Estimated by a model fitted to DFT

Q: What does estimated r2SCAN+rVV10 give for Cmcm NiB(010) on I-4 ZnAl2Te4(100) (remark: this method failed a lab check: work of separation)?
A: The work of separation is 0.7 J/m².

Q: What does estimated r2SCAN+rVV10 give for Na(111)/BeO(10-10) (remark: this method failed a lab check: work of separation)?
A: The work of separation is 0.5 J/m².

Task: estimate the estimated r2SCAN+rVV10 result for PdTe2(0001)/VN(100).
Answer: work of separation 1 J/m²

Q: What does estimated r2SCAN+rVV10 give for hexagonal Si3N4(10-10)/AgSbF6(110)?
A: The work of separation is 1.9 J/m².

Task: estimate the estimated r2SCAN+rVV10 result for the interface between Sr(111) and VSi-terminated V3Si(001) (remark: this method has passed no lab check, and failed one on pairs that react).
Answer: work of separation 1.9 J/m²

Q: What does estimated r2SCAN+rVV10 give for the interface between Re(0001) and YTaO4(−111) (remark: this method failed a lab check: a work of adhesion's change between two substrates)?
A: The work of separation is 1.5 J/m².

Q: What does estimated r2SCAN+rVV10 give for P4/mbm V3B2(100) on Pm-3m Cu3Au(110)?
A: The work of separation is 4.1 J/m².

Q: What does estimated r2SCAN+rVV10 give for VIr3(111)/BaCO3(100) (remark: this method failed a lab check: work of separation)?
A: The work of separation is 0.9 J/m².

Task: estimate the estimated r2SCAN+rVV10 result for Ag2MoO4(111)/PtF4(110).
Answer: work of separation 1.4 J/m²

Q: What does estimated r2SCAN+rVV10 give for BeTe(111)B/Li2CeP2(0001)?
A: The work of separation is 0.9 J/m².

Task: estimate the estimated r2SCAN+rVV10 result for I4/mcm Ta5Si3(101) on I4/mcm Nb5Ge3(101).
Answer: work of separation 5.5 J/m²

Q: What does estimated r2SCAN+rVV10 give for NdHg(110)/LaGa2(0001)?
A: The work of separation is 2.1 J/m².

Q: What does estimated r2SCAN+rVV10 give for Fm-3m Cu(100) on P4/mmm NbIr(110)?
A: The work of separation is 4.1 J/m².

Q: What does estimated r2SCAN+rVV10 give for the interface between Mg(0001) and BeO(11−20) (remark: this method failed a lab check: a work of adhesion's change between two substrates)?
A: The work of separation is 0.3 J/m².

Q: What does estimated r2SCAN+rVV10 give for Hf(0001)/PrScO3(101) (remark: this method failed a lab check: work of separation)?
A: The work of separation is 2.4 J/m².

Task: estimate the estimated r2SCAN+rVV10 result for P63/mmc ZrNi3(0001) on P-421m BaTe3(100) (remark: this method failed a lab check: work of separation).
Answer: work of separation 2.2 J/m²

Q: What does estimated r2SCAN+rVV10 give for Au(100)/AlO2H(100) (remark: this method failed a lab check: work of separation)?
A: The work of separation is 0.4 J/m².

Task: estimate the estimated r2SCAN+rVV10 result for hexagonal GaN(10-10)/BaO2(001).
Answer: work of separation 0.8 J/m²

Q: What does estimated r2SCAN+rVV10 give for YIr2(110)/LiB3O5(100) (remark: this method failed a lab check: work of separation)?
A: The work of separation is 1.6 J/m².

Task: estimate the estimated r2SCAN+rVV10 result for MoN(10-10)/BaMg2Sb2(0001) (remark: this method failed a lab check: work of separation).
Answer: work of separation 1.3 J/m²

Task: estimate the estimated r2SCAN+rVV10 result for Fd-3m ZrMo2(111) on Pm-3m TmIn3(100).
Answer: work of separation 3.5 J/m²

Q: What does estimated r2SCAN+rVV10 give for Sm2O2Te(103)/BaSnO3(110)?
A: The work of separation is 1.5 J/m².

Q: What does estimated r2SCAN+rVV10 give for P-6m2 NbN(10-10) on I-42d CuBS2(103) (remark: this method failed a lab check: work of separation)?
A: The work of separation is 0.7 J/m².

Task: estimate the estimated r2SCAN+rVV10 result for TaRu(101)/CoSi2(110).
Answer: work of separation 4.6 J/m²

Task: estimate the estimated r2SCAN+rVV10 result for HoTl(100)/Ti5Te4(110).
Answer: work of separation 1.8 J/m²

Q: What does estimated r2SCAN+rVV10 give for β-Co(111)/TiTc(100)?
A: The work of separation is 4.5 J/m².

Task: estimate the estimated r2SCAN+rVV10 result for Pt3Si(10-1)/CaAg(001).
Answer: work of separation 2.7 J/m²

Task: estimate the estimated r2SCAN+rVV10 result for LaRu2(100)/NbGa3(001).
Answer: work of separation 3.6 J/m²

Task: estimate the estimated r2SCAN+rVV10 result for ZrS(001)/PdS2(001) (remark: this method failed a lab check: work of separation).
Answer: work of separation 0.5 J/m²

Q: What does estimated r2SCAN+rVV10 give for Re(10-10)/Rh2P(111)?
A: The work of separation is 3.6 J/m².

Task: estimate the estimated r2SCAN+rVV10 result for Pb(110)/Cr(110).
Answer: work of separation 2 J/m²

Q: What does estimated r2SCAN+rVV10 give for P63/mmc Nd(0001) on P63/mmc K3Bi(0001) (remark: this method failed a lab check: work of separation)?
A: The work of separation is 0.4 J/m².